Approximate values: calculated results with some random noise added.

Approximate DFT-HSE06 | diffusion of the Al(Hf)-V(Hf) complex in polar orthorhombic hafnium oxide (net charge -5) (remark: The guest and the vacancy have formal charges of one sign, so they may repel, and be kept together only by the definition) | migration energy barrier along the [0 0 1] direction | about 2.40 eV
If approximate DFT-HSE06 is used for a complex of a C-for-O substitution and a Sr-for-Hf substitution (C(O)–Sr(Hf)) in ferroelectric orthorhombic hafnium oxide, the resulting pairing energy (neutral pair from neutral constituents, positive means attraction) is about 4.63 eV.
System: substitutional Ga on Ge site 6 (3 Ti, 1 Ge and 2 Si neighbors) in the amorphous Ti₀.₃₃(Si,Ge)0.67 contact film on Si₀.₅Ge₀.₅ (sample 3); functional: approximate HSE06 (VASP, unrelaxed, k points: 2); shift in the Schottky barrier for electrons: about 0.1 eV.
Turning to diffusion of interstitial Ag in diamond-cubic carbon (singly positive), the approximate DFT-r2SCAN 3D migration barrier amounts to 4.4 eV.
Estimated interface segregation energy E_seg with respect to bulk Ge for substitutional In on the Ge site at the GaAs/Ge(001) interface (1.55 × 10¹⁴ atoms per square centimeter) (approximate DFT-HSE06): about -0.71 eV.
If you need the transition level ε(2+/1+) measured from the VBM for a complex of substitutional Bi and interstitial C (Bi(Si)–Cᵢ) in silicon-I (remark: at or just beyond a band edge in HSE06), approximate DFT-HSE06 gives about 0.32 eV.
We report the approximate DFT-HSE06 impurity transfer energy from bulk GaN to bulk AlN for substitutional Sn on the Al or Ga site at the AlN/GaN(0001) heterointerface (2.85 × 10¹⁴ atoms per square centimeter) as 0.38 eV.
The table lists the approximate DFT-HSE06 pairing energy (neutral pair from neutral constituents, positive means attraction) for a complex of a Si-for-Ge substitution and an O vacancy (Si(Ge)–V(O)) in α-quartz germanium dioxide as -1.1 eV.
The entry for diffusion of interstitial Ni in orthorhombic yttrium fluoride (net charge 0) records the approximate DFT-r2SCAN upper bound on the 3D migration barrier as about 1.13 eV.
The value we adopt for the approximate r2SCAN (Ansatz, relaxing) average segregation energy per defect of a Σ3(111) grain boundary in Rh with its roomy atom taken out and its tight atom taken out, in a 4-fold cell is about -0.21 eV.
Modelling aluminum containing dissolved phosphorus at 800 kelvin with approximate DFT-r2SCAN, one finds that the minimum segregation energy is -0.65 eV.
In the case of the interface of CdS₀.₀₆₂₅Se₀.₉₃₇₅ with Cd₀.₆₈₇₅Mg₀.₃₁₂₅Se (substrate: ZnTe(001)), the VBO (CdS₀.₀₆₂₅Se₀.₉₃₇₅ relative to Cd₀.₆₈₇₅Mg₀.₃₁₂₅Se) from approximate HSE06+SOC is about 0.3 eV.
